At the ML-r2SCAN+rVV10 with HSE06 band edges level, the ZrTe2/ML ZrS2 contact (remark: this method failed a lab check) shows a barrier height Φ_Bn of 0.27 eV.
At the ML-r2SCAN+U level, KFe6GeO9 (P-1, no. 2) shows a shear modulus of elasticity of 41.3 GPa.
At the ML-r2SCAN meta-GGA level, amorphous aluminum calcium phosphorus strontium oxide (Al0.36Ca0.31P0.28Sr0.05O1.6) (remark: a learned potential made the glass) shows a static dielectric constant of 8.3.
At the ML-r2SCAN meta-GGA level, the La5Si3/AlGaN2(0001) contact shows an interface energy of 0.45 J/m^2.